Calculated results with some random noise added

Si2N2O, Ge atom at an interstitial site with charge +2, orthorhombic by approximate HSE06 → activation energy for migration (along [0 0 1]) 0.06 eV
BN [F-43m], interstitial lithium diffusion, zinc-blende, charge +1 by approximate r2SCAN → kinetic barrier to long-range diffusion (in all three dimensions) 1.38 eV
LiTaO3 [R3c], interstitial Na [+1], rhombohedral by approximate HSE06 → hopping barrier for long-range diffusion (in all three dimensions) 1.92 eV
zinc-blende CdTe, P_Te–V_Te complex carrying total charge +1 by approximate r2SCAN → migration energy (in all three dimensions) 1.46 eV
α-Al2O3, Hf substituting Al and migrating via a Al vacancy with charge -2 by approximate HSE06 → migration energy (within the (0 0 1) plane) 1.91 eV
AlAs, interstitial Mn in charge state +2, zinc-blende, unpaired electrons: 5 by approximate r2SCAN → hopping barrier for long-range diffusion (in all three dimensions) 1.06 eV
Ni [Fm-3m], vacancy-assisted Ga on Ni sites (with V_Ni), fcc by approximate r2SCAN → rate-limiting migration barrier (in all three dimensions) 1.61 eV
cuprite Cu2O, diffusing As interstitials [-1] by approximate r2SCAN (remark: The lowest form's or the saddle's largest moves, in the smaller cell and then in HSE06, add up to over 0.8 Å, so HSE06's value is less sure) → diffusion barrier (in all three dimensions) 0.62 eV
wurtzite BeO, interstitial Zn in charge state 0 by approximate r2SCAN → kinetic barrier to long-range diffusion (within the (0 0 1) plane) 1.45 eV
YF3, As atom at an interstitial site [-1], orthorhombic by approximate r2SCAN → energy barrier for diffusion (excluding formation) (in all three dimensions) 1.02 eV
GaSb [F-43m], aluminum migration by the interstitial mechanism, zinc-blende, charge +1 by approximate HSE06 → diffusion barrier (in all three dimensions) 1.51 eV
W, Pd(W) diffusing via V(W), bcc by approximate r2SCAN → migration barrier (in all three dimensions) 1.78 eV
HfO2 [Pca21], vacancy-mediated S_O (V_O partner) carrying total charge 0, polar orthorhombic by approximate HSE06 (remark: At the highest saddle the closed shell isn't the lowest electronic state) → migration barrier (along [1 0 0]) 2.62 eV
YOF, interstitial Ga carrying total charge +3, rhombohedral by approximate r2SCAN (remark: In r2SCAN a form with the displaced host atom further from the guest, or the host further rearranged, lies up to 0.4 eV below the lowest compact form; In r2SCAN the search met a form with two or more host atoms on other elements' sites, 2.1 eV under the path's top) → migration enthalpy (within the (0 0 1) plane) 2 eV
fcc Ag, O in interstitial configuration by approximate r2SCAN → energy barrier for diffusion (excluding formation) (in all three dimensions) 1.18 eV
SnO2 [P42/mnm], +1 state of Ag interstitial, rutile by approximate r2SCAN → energy barrier for diffusion (excluding formation) (along [0 0 1]) 0.18 eV
α-quartz SiO2, Br(i)^+1 by approximate HSE06 → rate-limiting migration barrier (along [0 0 1]) 0.5 eV
MgO [Fm-3m], interstitial Be atom in charge state +2, rock-salt by approximate r2SCAN → hopping barrier for long-range diffusion (in all three dimensions) 2.62 eV
InGaZnO4 [P2/m], W migration by the interstitial mechanism, ordered crystalline, charge +4 by approximate r2SCAN (remark: In r2SCAN a form with the displaced host atom further from the guest, or the host further rearranged, lies up to 0.8 eV below the lowest compact form) → kinetic barrier to long-range diffusion (along [0 1 0]) 0.89 eV
TaN, P on the N site paired with a N vacancy, WC-type by approximate r2SCAN → migration barrier (within the (0 0 1) plane) 5.55 eV